Ta₄ZnB (P4/nbm, #125) was studied in ML-DFT-r2SCAN, where its plasma frequency along the direction where it is highest equals 4.48 eV.
BeSi₄Ni₄Pd₆ (P6̄c2, #188) was studied in ML-DFT-r2SCAN, where its calculated density equals 8.83 g/cm³.
SrCaTa₂O₇ (Immm, #71) was studied in ML-DFT-r2SCAN, where its average energy of the polar longitudinal-optic modes equals 69.9 meV.
Ca₂PdAs₂ (C2/m, #12) was studied in ML-r2SCAN+rVV10, where its minimum principal-axis bare plasma energy ħω_p,min equals 1.39 eV.
BaSrGa₂Si₂ (P6₃/mmc, #194) was studied in ML-DFT-r2SCAN, where its bare intraband plasma frequency ħω_p equals 3.53 eV.
Within ML-DFT-r2SCAN, Ba2Sr14ZnGa24Sn7Rh32 (P-6m2) is found to have a bare intraband plasma frequency ħω_p of 2.94 eV.
Within ML-r2SCAN+rVV10, Ge₁₂H₁₆AuTe₈ (P1, #1) is found to have an energy width ΔE of the hyperbolic window of 0.305 eV.
Within ML-DFT-r2SCAN, Zr3InAu2Al3 (P-62m) is found to have an optical reflectivity R at 450 nm of 50.4 %.
Within ML-DFT-r2SCAN, Ag6InGa8 (R-3) is found to have an imaginary part of the interband dielectric function at 5 eV of 3.03.
Within ML-r2SCAN+U shifted to the HSE06 gap, CrFe₉P₈Rh₃O₃₈ (P1̄, #2) is found to have a photon energy at which the direct absorption coefficient reaches 10 μm⁻¹ of 2.92 eV.
Within ML-r2SCAN+rVV10, Cd2H2SOF2 (R3m) is found to have a m_e* in the ab plane of 0.35 m_0.
Within ML-r2SCAN+U, NiHfO3 (Cc) is found to have an E(VB) − E(VB−1) in the spin channel of the valence-band maximum of 0.020 eV.
Within ML-DFT-r2SCAN, CaCd5As4 (P-3m1) is found to have a K/μ of 2.13.
Within ML-r2SCAN+rVV10, Mn₂NbS₃ (P2₁/m, #11) is found to have a maximum local spin magnetic moment μ_spin within a sphere of 3.66 μB.
Hf2Co3Te3Mo (P-3m1) was studied in ML-DFT-r2SCAN, where its imaginary part of the interband dielectric function at 2 eV equals 17.1.
Within ML-r2SCAN+rVV10, GdLuI₆ (R3, #146) is found to have a highest magnetic moment on any atom of 7.1 μB.